# Predictions of a model fitted to DFT for real and hypothetical materials

We ran ML-r2SCAN on a RuZn gate on Al2O3 (remark: a learned potential made the glass; this method failed a lab check) and found that its eWF is 3.91 eV.

We ran ML-r2SCAN on a crystalline AlRu gate on Al2O3, with 7 interfacial O atoms per nm² (remark: a learned potential made the glass; this method failed a lab check) and found that its eWF is 4.60 eV.

When a crystalline YZrN2 gate on ZrO2 is calculated with ML-r2SCAN (remark: a learned potential made the glass; this method failed a lab check), the eWF is 3.41 eV.

We ran ML-r2SCAN on a crystalline Ti3TaC4 gate on Al2O3 (remark: a learned potential made the glass; this method failed a lab check) and found that its eWF is 4.28 eV.

When a crystalline MoLu gate on ZrO2, with 7 interfacial O atoms per nm² is calculated with ML-r2SCAN (remark: a learned potential made the glass; this method failed a lab check), the eWF is 3.49 eV.

We ran ML-r2SCAN on a largely disordered Lu gate on HfO2, with 7 interfacial O atoms per nm² (remark: a learned potential made the glass; this method failed a lab check) and found that its eWF is 3.36 eV.

We ran ML-r2SCAN on crystalline HfRe on amorphous HfO2 (remark: a learned potential made the glass; this method failed a lab check) and found that its eWF is 3.73 eV.

When a MoSb gate on HfO2 is calculated with ML-r2SCAN (remark: a learned potential made the glass; this method failed a lab check), the eWF is 4.47 eV.

When a Zr3Be gate on ZrO2, with 2 interfacial O atoms per nm² is calculated with ML-r2SCAN (remark: a learned potential made the glass; this method failed a lab check), the eWF is 3.62 eV.

We ran ML-r2SCAN on a largely disordered Hf3La gate on Al2O3, with 2 interfacial O atoms per nm² (remark: a learned potential made the glass; this method failed a lab check) and found that its eWF is 3.32 eV.

We ran ML-r2SCAN on a Zr3Hf gate on ZrO2 (remark: a learned potential made the glass; this method failed a lab check) and found that its eWF is 3.71 eV.

When an Ag3Ir gate on ZrO2 is calculated with ML-r2SCAN (remark: a learned potential made the glass; this method failed a lab check), the eWF is 4.15 eV.

We ran ML-r2SCAN on a MgSb gate on Al2O3 (remark: a learned potential made the glass; this method failed a lab check) and found that its eWF is 3.61 eV.

When a Tc3Ti gate on HfO2 is calculated with ML-r2SCAN (remark: a learned potential made the glass; this method failed a lab check), the eWF is 3.97 eV.

We ran ML-r2SCAN on Cu3Hf on amorphous Al2O3 (remark: a learned potential made the glass; this method failed a lab check) and found that its eWF is 3.92 eV.

When crystalline Ir3Zr on amorphous HfO2 is calculated with ML-r2SCAN (remark: a learned potential made the glass; this method failed a lab check), the eWF is 4.41 eV.

We ran ML-r2SCAN on a Pb3Ti gate on SiO2 (remark: a learned potential made the glass; this method failed a lab check) and found that its eWF is 3.99 eV.

We ran ML-r2SCAN on a PtSi3 gate on HfO2 (remark: a learned potential made the glass; this method failed a lab check) and found that its eWF is 3.78 eV.

We ran ML-r2SCAN on an Y3Cd gate on Al2O3 (remark: a learned potential made the glass; this method failed a lab check) and found that its eWF is 3.42 eV.

We ran ML-r2SCAN on crystalline HfMgN2 on amorphous HfO2 with 4.5 O/nm² between them (remark: a learned potential made the glass; this method failed a lab check) and found that its eWF is 4.18 eV.

When a Sc3Ru gate on HfO2 is calculated with ML-r2SCAN (remark: a learned potential made the glass; this method failed a lab check), the eWF is 3.33 eV.

We ran ML-r2SCAN on a Tl3Nb gate on Al2O3 (remark: a learned potential made the glass; this method failed a lab check) and found that its eWF is 3.85 eV.

We ran ML-r2SCAN on a BeIn gate on HfO2 (remark: a learned potential made the glass; this method failed a lab check) and found that its eWF is 3.61 eV.

We ran ML-r2SCAN on a crystalline WRuN2 gate on ZrO2, with 4.5 interfacial O atoms per nm² (remark: a learned potential made the glass; this method failed a lab check) and found that its eWF is 4.90 eV.